Machine-learning estimates, not calculations

When S migration by the vacancy mechanism in TaC [Fm-3m] (rock-salt, on Ta's site, paired with a vacancy of Ta) is calculated with ML-DFT-r2SCAN, the migration barrier is 4.82 eV. We ran ML-predicted DFT-HSE06 on B on N's site next to Sn on B's site in h-BN [P63/mmc] and found that its E_bind ((B_N-Sn_B)⁺¹ formed from B_N⁰ + Sn_B⁺¹, energy cost of separating the pair) is 1.73 eV.